Surrogate-model predictions

When O_i-Ni_i in 4H-SiC [P63mc] is calculated with estimated HSE, the complex binding energy (energy cost of separating the pair) for (Ni_i-O_i)^2- from Ni_i^0 + O_i^2- is 0.71 eV.